54.4ZrO₂–21.1Ga₂O₃–15P₂O₅–9.5GeO₂ glass (mol%) | ML-r²SCAN+rVV10 (remark: a learned potential made the glass) | mass density 4.42 g/cm³